Surrogate-model predictions for known or invented materials (not simulated directly):

Within ML-r²SCAN+U+rVV10, Rb2WF6 (C2/m) (remark: without LO-TO splitting) is found to have a highest phonon wavenumber at q = 0 (without LO–TO splitting) of 597 cm^-1.
Within ML-r²SCAN+U+rVV10, GaH4 (P4_2/mnm, tetragonal) (remark: without LO-TO splitting) is found to have a highest phonon wavenumber at q = 0 (without LO–TO splitting) of 2619 cm^-1.